Estimated by a model fitted to DFT

P4/mbm Mo3B2(201) on Pnnm PtGe2(010) by ML-predicted r2SCAN+rVV10 → ideal work of separation 3.1 J m-2
CoAl(110) on ZrSi(210) by ML-predicted r2SCAN+rVV10 (remark: this method has passed no lab check, and failed one on pairs that react) → ideal work of separation 3.2 J m-2
Fd-3m LaRu2(110) on Fd-3m Ca2Nb2O7(110) by ML-predicted r2SCAN+rVV10 (remark: this method failed a lab check: work of separation) → ideal work of separation 1.3 J m-2
Mo₂C(010) (Pbcn) on a W₂C(010) (Pbcn) substrate by ML-predicted r2SCAN+rVV10 → ideal work of separation 7.5 J m-2
PaAs₂(001) (P4/nmm) on a Cu₂ZnGeSe₄(001) (I-42m) substrate by ML-predicted r2SCAN+rVV10 (remark: this method failed a lab check: work of separation) → ideal work of separation 1.2 J m-2
Ni(100) (Fm-3m) on a FePt(001) (P4/mmm) substrate by ML-predicted r2SCAN+rVV10 → ideal work of separation 4.4 J m-2
Ni₂B(110) (I4/mcm) on an YSi₂(11-20) (P6/mmm) substrate by ML-predicted r2SCAN+rVV10 → ideal work of separation 4.2 J m-2
NiSi₂(110) (Fm-3m) on a LiNbO₃(11-20) (R3c) substrate by ML-predicted r2SCAN+rVV10 (remark: this method failed a lab check: work of separation) → ideal work of separation 1.2 J m-2
Cd(10-10) (P6₃/mmc) on an InP(110) (F-43m) substrate by ML-predicted r2SCAN+rVV10 (remark: this method failed a lab check: work of separation) → ideal work of separation 0.8 J m-2
Ti₃InN(100) (Pm-3m) on a MgGeP₂(101) (I-42d) substrate by ML-predicted r2SCAN+rVV10 (remark: this method failed a lab check: work of separation) → ideal work of separation 2.6 J m-2
Ag(100) (Fm-3m) on a Ru₇B₃(10-10) (P6₃mc) substrate by ML-predicted r2SCAN+rVV10 → ideal work of separation 2.8 J m-2
K₂Se(111) (Fm-3m) on a ZrO₂(111) (Fm-3m) substrate by ML-predicted r2SCAN+rVV10 → ideal work of separation 0.3 J m-2
Pmmn Ag3Sn(100) on F-43m SiC(111)B by ML-predicted r2SCAN+rVV10 (remark: this method failed a lab check: work of separation) → ideal work of separation 2.7 J m-2
CuGaO₂(01-12) (R-3m) on an InP(110) (F-43m) substrate by ML-predicted r2SCAN+rVV10 → ideal work of separation 0.6 J m-2
P63/mcm Zr5Si3(0001) on P-3m1 SrMg2Sb2(0001) by ML-predicted r2SCAN+rVV10 (remark: this method failed a lab check: work of separation) → ideal work of separation 2.4 J m-2
I4/mcm CoSn2(100) on Pm-3m TiIr3(111) by ML-predicted r2SCAN+rVV10 → ideal work of separation 2.7 J m-2
Pm-3m MgAg(100) on P42/mnm GeO2(100) by ML-predicted r2SCAN+rVV10 (remark: this method failed a lab check: work of separation) → ideal work of separation 2.1 J m-2
Tl(10-11) (P6₃/mmc) on a SrSe(100) (Fm-3m) substrate by ML-predicted r2SCAN+rVV10 (remark: this method failed a lab check: work of separation) → ideal work of separation 0.5 J m-2
Fd-3m TiW(100) [bcc (100)] on I4/mcm V5Si3(110) by ML-predicted r2SCAN+rVV10 → ideal work of separation 5.2 J m-2
NbAu₂(10-11) (P6/mmm) on a TaTe₄(100) (P4/mcc) substrate by ML-predicted r2SCAN+rVV10 → ideal work of separation 1.4 J m-2
Cu(100) (Fm-3m) on a WB(001) (I4₁/amd) substrate by ML-predicted r2SCAN+rVV10 → ideal work of separation 3.9 J m-2
Ti₅Al₂C₃(0001) (R-3m) on a BiCuS₂(001) (Pnma) substrate by ML-predicted r2SCAN+rVV10 (remark: this method failed a lab check: work of separation) → ideal work of separation 3.5 J m-2
RuSi(100) (P2₁3) on a BP(100) (F-43m) substrate by ML-predicted r2SCAN+rVV10 → ideal work of separation 4.7 J m-2
V₂O₅(001) (P2₁/m) on a CdO(100) (Fm-3m) substrate by ML-predicted r2SCAN+rVV10 → ideal work of separation 0.4 J m-2
Hf(0001) on Mo₂B(101) by ML-predicted r2SCAN+rVV10 (remark: this method has passed no lab check, and failed one on pairs that react) → ideal work of separation 4.9 J m-2
MoB₂(10-14) (R-3m) on a V₃Si(110) (Pm-3n) substrate by ML-predicted r2SCAN+rVV10 → ideal work of separation 5 J m-2
NiMnSb(110) (F-43m) on a CsBr(110) (Pm-3m) substrate by ML-predicted r2SCAN+rVV10 (remark: this method failed a lab check: work of separation) → ideal work of separation 0.6 J m-2
Hf₂N₂S(0001) (P-3m1) on a GaN(111)A (F-43m) substrate by ML-predicted r2SCAN+rVV10 → ideal work of separation 3.4 J m-2
NaI(100) (Fm-3m) on a Hg₃S₂Cl₂(100) (I2₁3) substrate by ML-predicted r2SCAN+rVV10 → ideal work of separation 0.5 J m-2
Cu(100) (Fm-3m) on a Be(0001) (P6₃/mmc) substrate by ML-predicted r2SCAN+rVV10 → ideal work of separation 3.4 J m-2
MoN(11-20) (P6₃mc) on a BiO₂(100) (C2/c) substrate by ML-predicted r2SCAN+rVV10 (remark: this method failed a lab check: work of separation) → ideal work of separation 3.9 J m-2
Fm-3m ThGe(100) on I41/amd HfSiO4(110) by ML-predicted r2SCAN+rVV10 (remark: this method failed a lab check: work of separation) → ideal work of separation 0.9 J m-2